Machine-learning estimates, not calculations

Within ML-predicted HSE06, a substitutional germanium impurity paired with a substitutional indium impurity in diamond (C) (remark: shallow levels aren't counted) is found to have a (1+/0) thermodynamic transition level above the valence band edge of 2.29 eV.